ML estimates (not calculations).

Task: estimate the ML-r2SCAN+rVV10 result for the Mo16 Se31 (0001) surface [R3m, #160].
Answer: surface energy γ 0.17 J m⁻²

Task: estimate the ML-r2SCAN meta-GGA result for the B12 Fe1 Tc3 Tm2 (111) surface [P1, #1].
Answer: surface energy γ 2.39 J m⁻²